crystal  symmetry  functional  remark  top optical phonon [cm-1]
MnNdRbS3  #6  ML-r2SCAN+rVV10  without LO-TO splitting  330
Al3Y2LaSi6  #164  ML-r²SCAN  without LO-TO splitting  421
Fe4Cu8Si3GeTe4Se12  P-1  ML-r²SCAN  without LO-TO splitting  414
InScBa2Te5  #2  ML-r2SCAN+rVV10  without LO-TO splitting  228
PtCuF6  #4  ML-r²SCAN  without LO-TO splitting  624
In2TeS2  #12  ML-r2SCAN+rVV10  without LO-TO splitting  323
lutetium(III) telluride (Lu2Te3)  #166  ML-HSE06+D3  without LO-TO splitting  163
sodium bromate (NaBrO3)  #198  ML-r²SCAN  without LO-TO splitting  818
ScBiFe2O6  #148  ML-r²SCAN  without LO-TO splitting  649
Ti5WSe13  P21/c  ML-HSE  without LO-TO splitting  329
YCuS2  #62  ML-r²SCAN  without LO-TO splitting  368
Al5Ir6B2  #189  ML-r²SCAN  without LO-TO splitting  680
SrAu2Bi  Fm-3m  ML-r²SCAN  without LO-TO splitting  117
Zr3PtSr4O12  #2  ML-r²SCAN  without LO-TO splitting  815
In16Au7Sc6  #225  ML-r²SCAN  without LO-TO splitting  193
ZrCoZn  Imma  ML-r²SCAN  without LO-TO splitting  270
WZrLi2N4  #31  ML-r²SCAN  without LO-TO splitting  923
SnMn7O12  Im-3  ML-r2SCAN+U  without LO-TO splitting  587
Sc2AlTeO8  #65  ML-r2SCAN+U  without LO-TO splitting  786
Tl2SeS2  #19  ML-r2SCAN+rVV10  without LO-TO splitting  359
FeCu3  #221  ML-r²SCAN  without LO-TO splitting  263
W6TaKS14  #174  ML-r2SCAN+rVV10  without LO-TO splitting  434
P3Ge  #115  ML-r²SCAN  without LO-TO splitting  434
Cr4OF11  P1  ML-r2SCAN+U+rVV10  without LO-TO splitting  672